ML estimates for materials that may not exist

| compound | theory | n-type barrier height [eV] |
|---|---|---|
| pseudobrookite-structured tantalum(V) nitride (011) covered by rhodium (111) | ML-r2SCAN+rVV10 with HSE06 band edges | 0.47 |
| CuZn(110) on TiO2(110) (brookite structure) | ML-r2SCAN+rVV10 with HSE06 band edges | 0.39 |
| rock salt-structured lithium chloride (001) covered by platinum (001) | ML-r2SCAN+rVV10 with HSE06 band edges | 4.53 |
| thortveitite-structured scandium disilicate (111) covered by strontium (001) | ML-r2SCAN+rVV10 with HSE06 band edges | 1.10 |
| β-YF3-structured yttrium fluoride (010) covered by thallium (0001) | ML-r2SCAN+rVV10 with HSE06 band edges | 3.11 |
| Co(0001) on C(110) (diamond structure) | ML-r2SCAN+rVV10 with HSE06 band edges | 4.14 |
| antifluorite-structured sodium oxide (111) covered by indium (101) | ML-r2SCAN+rVV10 with HSE06 band edges | 1.45 |
| SrO-terminated cubic perovskite-structured strontium titanate (001) covered by barium (110) | ML-r2SCAN+rVV10 with HSE06 band edges | 0.04 |
| fluorite-structured ceria (111) covered by ruthenium aluminide (110) | ML-r2SCAN+rVV10 with HSE06 band edges | 0.76 |
| La(001) on Ti-ended PbTiO3(100) (tetragonal perovskite structure) | ML-r2SCAN+rVV10 with HSE06 band edges | 0.22 |
| B-type pentoxide-structured tantalum pentoxide (111) covered by nickel monoaluminide (110) | ML-r2SCAN+rVV10 with HSE06 band edges | 0.85 |
| Pd(001) on LaInO3(010) (orthorhombic perovskite structure) | ML-r2SCAN+rVV10 with HSE06 band edges | 2.48 |
| zirconia (101) (tetragonal zirconia type) covered by CuAu (101) | ML-r2SCAN+rVV10 with HSE06 band edges | 1.83 |
| Co(0001) on Li-ended LiAlO2(101) (γ-LiAlO2 structure) | ML-r2SCAN+rVV10 with HSE06 band edges | 2.64 |
| NiAl(110) on CaO(001) (rock salt structure) | ML-r2SCAN+rVV10 with HSE06 band edges | 2.33 |
| La(111) on CaMoO4(112) (scheelite structure) | ML-r2SCAN+rVV10 with HSE06 band edges | 0.48 |
| B-type pentoxide-structured tantalum pentoxide (110) covered by nickel (111) | ML-r2SCAN+rVV10 with HSE06 band edges | 1.87 |
| K-terminated cubic perovskite-structured potassium magnesium fluoride (001) covered by palladium (111) | ML-r2SCAN+rVV10 with HSE06 band edges | 5.92 |
| ilmenite-structured magnesium titanate (0001) covered by aluminum (111) | ML-r2SCAN+rVV10 with HSE06 band edges | 0.86 |
| Zr(0001) on TiO2(101) (anatase structure) | ML-r2SCAN+rVV10 with HSE06 band edges | 0.04 |
| Pt(111) on YTaO4(010) (M′-fergusonite structure) | ML-r2SCAN+rVV10 with HSE06 band edges | 1.93 |
| paratellurite-structured tellurium dioxide (100) covered by molybdenum (110) | ML-r2SCAN+rVV10 with HSE06 band edges | 1.99 |
| lithiophosphate-structured lithium phosphate (110) covered by tantalum (110) | ML-r2SCAN+rVV10 with HSE06 band edges | 3.61 |
| sinoite-structured disilicon dinitride oxide (010) covered by yttrium (0001) | ML-r2SCAN+rVV10 with HSE06 band edges | 3.25 |